Estimates, from a fitted model

Columns: ML-estimated band gap [eV]; ML-estimated volume per atom [Å³]; ML-estimated formation enthalpy [eV/atom]; ML-estimated melting point T_m [K]
Si2Au: 0.85 17.7 -0.03 1078
Ga₀.₈CuCr₀.₂O₂: 2.72 11.3 -1.62 1665
ISb: 0.94 38 -0.20 594
HgF2C2Br2N: 3.74 21 -0.53 376
Zn4P2I3: 2.51 26 -0.57 1029
NaNb₂PSe₁₀: 1.33 26 -0.61 953
Ga₀.₃C₀.₇: 2.07 13.6 0.33 1253
CdKSmTe₃: 1.76 35 -1.19 1254
Ga₁.₅Cu₀.₅Se₂.₈₅: 1.68 23 -0.68 1288
Cd4GeS6Co0.0047Ni0.0003: 2.50 23 -0.68 1311
Tl2TeSe3: 1.13 30 -0.21 664
Cl₈Hg₃In₂Se₂: 3.26 28 -0.91 644
BiOCl₀.₂₂Br₀.₇₈: 2.78 20 -1.24 898
Hg₀.₇₅Cd₀.₂₅Se: 0.45 28 -0.33 1077
As₃Eu₃OSb: 0.46 25 -1.52 1461
Sr₂ZnO₂Cu₂S₁.₅Se₀.₅: 2.46 16.1 -1.72 1537
Fe₂O₂.₈₈F₀.₁₂: 2.19 10.2 -1.73 1698
CaO₅PrSb: 4.28 13.6 -2.88 2054
GaSiAgTe4: 1.47 30 -0.26 941
AgAlAs₂: 0.75 20 -0.25 1068
BrNaO₆P₄: 5.05 16.5 -1.89 692
CdS₀.₀₇Te₀.₉₃: 1.46 33 -0.52 1288
Al₂GeLa₆S₁₄: 2.78 23 -2.01 1679
Zn₀.₂₁Mg₀.₇₉Ga₂O₄: 5.17 10.3 -2.47 1958
Nb₂NiO₁₁P₂: 3.31 12.2 -2.53 1538
Ti3N4: 0.89 9.6 -1.55 2238
Cs₂P₂PbSe₆ (space group P2₁/c): 1.97 32 -0.70 903
BO₈TbV₂: 3.24 12.3 -2.85 1604
Li₂Cr₀.₄B₃.₆O₇: 4.00 9.4 -2.61 1209
Ba₀.₀₃₂₅Cu₀.₆₁₇₅Ga₀.₆₁₅Ge₀.₃₇₅S₂: 2.48 20 -0.70 1221
Cu0.675Ga0.62Ge0.354Sn0.0109S2: 2.23 19.7 -0.66 1233
Eu₃Na₂S₈Sn₂: 1.87 25 -1.51 1251